Estimates, from a fitted model

Each compound, then its ML-estimated volume modulus [gigapascals]
K3P7: 13.9
Al10Fe2Lu: 114
NbGd2: 55
Zn3B2F12: 40.6
LaY2Sb3: 61
Tb2CN: 133
NiMoC2: 272
LiLu3Ni6: 120
FeH3: 107
Y4BSb6HBr17: 16.2
CsCdC4ClF10: 12.0
cubic Cu2HfAl (Fm-3m): 137
Fe(Mo3Te4)2: 45.3
Ba2LaOsO6: 125
NiSb3: 88
Sb2PtS5: 32.7